Estimates, from a fitted model

# ML-estimated thermal conductivity [W m⁻¹ K⁻¹]; ML-estimated bulk modulus [GPa]
Ta₃Rh [Im3̄, no. 204]: 22.9 245
GeSn₃S₈ [Fm3̄m, no. 225]: 2.05 22.3
Ba₅Ga₄As₆: 1.29 39.4
Na₄ZnAs₂: 1.82 24.4
Tb₁.₉₈Ni₀.₀₂Se₃: 1.21 76
MgCdSb₄Ge₂: 3.17 52
Zr₀.₉₉La₀.₀₁O₁.₉₂₆ [Fm3̄m, no. 225]: 6.9 209
AuSnSe₂: 1.07 40.2
Cu₂BiAs: 15.5 63
KBSe2: 1.76 15.3
Yb₂Os₂O₇: 4.17 208
AsBaF7: 1.67 39.8
AsSeBrO: 1.27 13.8
ZnGeO₂ [Pna2₁, no. 33]: 3.58 59
Mg2Si0.75C0.25: 4.74 62
NaSbW₀.₀₅Mo₀.₉₅O₅: 1.64 35.8
HfNiSb: 11.0 131
Cu₂BaS₃ [Cmc2₁, no. 36]: 2.74 62
Ba2NiWS6: 0.77 55
Ba₀.₉₄Sr₀.₀₆O: 1.46 75
SeF6: 1.47 6.9
Y₀.₀₅Al₀.₉₅N: 15.4 193
Sr₁.₀₀₄Mg₀.₉₈₂Fe₀.₀₁₁Ti₀.₀₀₂₉I₀.₀₀₀₂C₂O₆: 3.68 86
BiRb₃Te₃: 0.52 12.0
Ga₀.₉₂Fe₁.₀₈O₃: 9.6 204
Yb₂Ru₂S₇: 3.56 95
CaAu2S4: 1.38 45.5
ZrSe₅: 2.14 26.0
Ba₂DySb₀.₉₇Ti₀.₀₃O₆: 3.38 149
Sm₃In₅O₁₂: 5.9 162
KCdSb: 1.64 25.2
Ca₄Ti₃TeO₁₃: 1.95 157